# Properties predicted by machine learning for materials that may not exist (not simulated directly)

1. KInBi2Se3O11 [Pnma, no. 62]: ML-r2SCAN+SOC conduction band spin splitting parameter αc 0.000 eV Å
2. CeLiF5 [C2/c]: ML-r2SCAN+SOC conduction band spin splitting parameter αc 0.000 eV Å
3. C16Ag8F4I2Cs2O2 [P-1, no. 2]: ML-r2SCAN+SOC conduction band spin splitting parameter αc 0.000 eV Å
4. LaSi2P2SF15 [C2/c, no. 15]: ML-r2SCAN+SOC conduction band spin splitting parameter αc 0.000 eV Å